Estimated by a model fitted to DFT

{"compound": "PdTe2(0001)/InP(111)A interface", "method": "estimated r2SCAN+rVV10", "remark": "this method failed a lab check: work of separation", "work of separation [J m⁻²]": 0.86}
{"compound": "PdGa(110)/Ba2OTe(001) interface", "method": "estimated r2SCAN+rVV10", "remark": "this method failed a lab check: work of separation", "work of separation [J m⁻²]": 0.82}
{"compound": "RuSi(100)/Ba2ZrO4(001) interface", "method": "estimated r2SCAN+rVV10", "work of separation [J m⁻²]": 1.15}
{"compound": "Tl(0001)/Mg-ended MgB2(0001)", "method": "estimated r2SCAN+rVV10", "remark": "this method has passed no lab check, and failed one on pairs that react", "work of separation [J m⁻²]": 1.3}
{"compound": "P4/mmm TiAlN2(110) [rock salt (100)] on Fm-3m ZrC(100)", "method": "estimated r2SCAN+rVV10", "work of separation [J m⁻²]": 1.6}
{"compound": "Im-3m Nb(100) on Pm-3m HfRu(100)", "method": "estimated r2SCAN+rVV10", "work of separation [J m⁻²]": 6.61}
{"compound": "Pt2Si(100)/In(110) interface", "method": "estimated r2SCAN+rVV10", "work of separation [J m⁻²]": 2.25}
{"compound": "Cmcm CaAg(010) on Pnma SrCaSi(001)", "method": "estimated r2SCAN+rVV10", "remark": "this method failed a lab check: work of separation", "work of separation [J m⁻²]": 0.97}
{"compound": "Cmmm BiTi8O7(010) on Pnma SnS(100)", "method": "estimated r2SCAN+rVV10", "remark": "this method failed a lab check: work of separation", "work of separation [J m⁻²]": 0.65}
{"compound": "LaZn(100)/BiOF(001) interface", "method": "estimated r2SCAN+rVV10", "remark": "this method failed a lab check: work of separation", "work of separation [J m⁻²]": 1.25}
{"compound": "Pm-3m SrMg(100) on Pca21 PtGeSe(010)", "method": "estimated r2SCAN+rVV10", "remark": "this method failed a lab check: work of separation", "work of separation [J m⁻²]": 2.04}
{"compound": "Bi2O2Te(101)/ZnSe(111)A interface", "method": "estimated r2SCAN+rVV10", "work of separation [J m⁻²]": 0.61}
{"compound": "CuAl(001)/NdMg2(100) interface", "method": "estimated r2SCAN+rVV10", "work of separation [J m⁻²]": 2.75}
{"compound": "Ga(010)/MoO2(100)", "method": "estimated r2SCAN+rVV10", "remark": "this method has passed no lab check, and failed one on pairs that react", "work of separation [J m⁻²]": 1.37}
{"compound": "Nb2Se(001)/ZrSi2(021) interface", "method": "estimated r2SCAN+rVV10", "work of separation [J m⁻²]": 1.19}
{"compound": "YCu5(11-21)/CuAlS2(101) interface", "method": "estimated r2SCAN+rVV10", "remark": "this method failed a lab check: work of separation", "work of separation [J m⁻²]": 1.64}
{"compound": "Cu3Au(111)/LiPd(0001) interface", "method": "estimated r2SCAN+rVV10", "work of separation [J m⁻²]": 3.06}
{"compound": "P4/mmm FePd(101) on Fd-3m Si(100)", "method": "estimated r2SCAN+rVV10", "remark": "this method failed a lab check: work of separation", "work of separation [J m⁻²]": 3.1}
{"compound": "PrHg(111)/SmRh(111) interface", "method": "estimated r2SCAN+rVV10", "work of separation [J m⁻²]": 2.68}
{"compound": "Pd4Se(001)/Ru4Si3(001) interface", "method": "estimated r2SCAN+rVV10", "work of separation [J m⁻²]": 3.92}
{"compound": "Ca4Sb2O(001)/La2O2Se(01-11) interface", "method": "estimated r2SCAN+rVV10", "work of separation [J m⁻²]": 0.54}
{"compound": "P21/m Bi2In4S9(100) on R-3m NaTmS2(10-14)", "method": "estimated r2SCAN+rVV10", "work of separation [J m⁻²]": 0.49}
{"compound": "PtSn2(110)/IrO2(110) interface", "method": "estimated r2SCAN+rVV10", "work of separation [J m⁻²]": 1.91}
{"compound": "Cmcm LaRh(001) on P-3m1 La2O3(01-11)", "method": "estimated r2SCAN+rVV10", "remark": "this method failed a lab check: work of separation", "work of separation [J m⁻²]": 1.1}
{"compound": "MgAu(100)/HoTe(100) interface", "method": "estimated r2SCAN+rVV10", "work of separation [J m⁻²]": 1.43}
{"compound": "Th(110)/SrCO3(001) interface", "method": "estimated r2SCAN+rVV10", "remark": "this method failed a lab check: work of separation", "work of separation [J m⁻²]": 1.31}
{"compound": "RuP2(010)/Nb2O5(100) interface", "method": "estimated r2SCAN+rVV10", "work of separation [J m⁻²]": 1.27}
{"compound": "La(111)/corundum-type Al2O3(01−12)", "method": "estimated r2SCAN+rVV10", "remark": "this method failed a lab check: a work of adhesion's change between two substrates", "work of separation [J m⁻²]": 1.57}
{"compound": "Fm-3m KCl(100) on P63/mmc Li3P(10-10)", "method": "estimated r2SCAN+rVV10", "work of separation [J m⁻²]": 0.29}
{"compound": "P63/mmc Ti(10-11) on Pnnm RuP2(010)", "method": "estimated r2SCAN+rVV10", "remark": "this method failed a lab check: work of separation", "work of separation [J m⁻²]": 5.09}
{"compound": "Immm V3B4(001) on I4/mmm In(001)", "method": "estimated r2SCAN+rVV10", "work of separation [J m⁻²]": 3.1}
{"compound": "Be(0001)/BaF2(111)", "method": "estimated r2SCAN+rVV10", "remark": "this method failed a lab check: a work of adhesion's change between two substrates", "work of separation [J m⁻²]": 0.56}